Within ML-r²SCAN+rVV10, the Pd(111)/Al-terminated 211 MAX-structured Ti₂AlN(0001) interface (remark: this method failed a lab check) is found to have a work of separation of 4.72 J/m². the Rh(001)/orthorhombic perovskite-structured LaScO₃(001) interface was studied in ML-r²SCAN+rVV10 (remark: this method failed a lab check), where its work of separation equals 1.92 J/m². Within ML-r²SCAN+rVV10, the Ca(111)/rock salt-structured ZrN(001) interface (remark: this method failed a lab check) is found to have a work of separation of 1.34 J/m². the Pb(001)/bixbyite-structured Y₂O₃(110) interface was studied in ML-r²SCAN+rVV10 (remark: this method failed a lab check), where its work of separation equals 0.62 J/m². the Pd(111)/zircon-structured ZrSiO₄(100) interface was studied in ML-r²SCAN+rVV10 (remark: this method failed a lab check), where its work of separation equals 1.00 J/m². the Ru(0001)/bixbyite-structured Y₂O₃(110) interface was studied in ML-r²SCAN+rVV10 (remark: this method failed a lab check), where its work of separation equals 1.46 J/m². Within ML-r²SCAN+rVV10, the Tl(0001)/δ-MoN-structured MoN(0001) interface (remark: this method failed a lab check) is found to have a work of separation of 1.37 J/m². the TiAl(101)/MnP-structured PtSi(111) interface was studied in ML-r²SCAN+rVV10 (remark: this method failed a lab check), where its work of separation equals 3.28 J/m². Within ML-r²SCAN+rVV10, the Ni(111)/lithium niobate-structured LiTaO₃(11−20) interface (remark: this method failed a lab check) is found to have a work of separation of 1.53 J/m². Within ML-r²SCAN+rVV10, the Sr(111)/anti-CdI2-structured Ta₂C(0001) interface (remark: this method failed a lab check) is found to have a work of separation of 2.08 J/m². Within ML-r²SCAN+rVV10, the Ce(001)/TiSi₂(010) (C49 type) interface (remark: this method failed a lab check) is found to have a work of separation of 3.00 J/m². AgMg(110) on MoSi-ended Mo5Si3(110) (W5Si3 structure) was studied in ML-r²SCAN+rVV10 (remark: this method failed a lab check), where its work of separation equals 2.59 J/m².